Task: estimate the ML-r2SCAN+rVV10 with HSE06 band edges result for the cubic PbF₂(110)/K2NiF4-type Ba₂ZrS₄(001) interface.
Answer: ΔE_v (film relative to the substrate) -2.08 eV